Compound & Symmetry & Method & Bulk modulus [GPa] \\
\hline
PtTaNbO$_6$ & P2$_1$3 & ML-r2SCAN & 138 \\